Estimates for ideal, clean interfaces

formula & functional & remark & work of separation [J/m²] \\
\hline
Pm-3n V3Sn(110)/I4/mcm Nb5Ge3(110) & ML-r2SCAN+rVV10 & - & 5.16 \\
P41212 TeO2(110) on P63/mmc TlInS2(0001) & ML-r2SCAN+rVV10 & - & 0.65 \\
CoAl(110)/Si-ended V3Si(111) & ML-r2SCAN+rVV10 & this method has passed no lab check, and failed one on pairs that react & 3.74 \\
Im-3m Fe(110)/Pnma Ni3B(010) & ML-r2SCAN+rVV10 & - & 4.67 \\
Fm-3m LaS(100)/R-3m B13C2(01-15) & ML-r2SCAN+rVV10 & - & 2.89 \\
Fm-3m Tl2PtCl6(110)/Pm-3m BaSnO3(110) & ML-r2SCAN+rVV10 & - & 0.43 \\
Fm-3m Al(100)/P6/mmm Li3N(11-20) & ML-r2SCAN+rVV10 & this method failed a lab check: work of separation & 2.03 \\
I4/mcm Ta2Ni(211) on I41/amd WB(112) & ML-r2SCAN+rVV10 & - & 5.68 \\
Im-3m Ta(110)/Fm-3m BaO(100) & ML-r2SCAN+rVV10 & this method failed a lab check: work of separation & 1.61 \\
Fm-3m Rh(100)/C2/m Ni3Sn4(100) & ML-r2SCAN+rVV10 & - & 3.54 \\
P4/mmm TiAlN2(001) [rock salt (100)]/Fm-3m Co2FeSi(110) & ML-r2SCAN+rVV10 & - & 3.34 \\
Fd-3m ZrMo2(110)/P4/mmm NbIr(110) & ML-r2SCAN+rVV10 & - & 5.06 \\
P4/nmm LaCuOS(102)/Amm2 KNbO3(010) & ML-r2SCAN+rVV10 & - & 1.03 \\
R-3c LaCuO3(01-12)/Cmcm ScGe(010) & ML-r2SCAN+rVV10 & - & 6.06 \\
Cmcm CaTi2O4(010)/I4_1/amd LuVO4(110) & ML-r2SCAN+rVV10 & this method failed a lab check: work of separation & 1.74 \\
I4/mmm Bi2O2Se(112) on I41/a SrMoO4(101) & ML-r2SCAN+rVV10 & - & 0.8 \\